A fitted model's guesses for known or invented materials (not first-principles results).

Formula & Functional & Remark & Predicted optical band gap E$_{g}$ from the Tauc plot [eV] \\
\hline
amorphous Al54Si32La14 oxide & ML-r2SCAN with HSE06's shift & a learned potential made the glass; this method failed a lab check & 6.54 \\